Values estimated by a neural network for real and hypothetical materials (not first-principles results):

With ML-HSE06 + SOC, we obtain for the In0.25Al0.75As0.375P0.625/Hg0.3125Zn0.6875S0.6875Se0.3125 interface grown on ZnSe(001) (remark: this method failed a lab check) a VBO (In0.25Al0.75As0.375P0.625 relative to Hg0.3125Zn0.6875S0.6875Se0.3125) of 0.4 eV.